Within ML-r2SCAN meta-GGA, the (11-20) surface of TlMn₁₄YO₂₄ [R3m] is found to have a specific surface energy of 1.14 J m-2.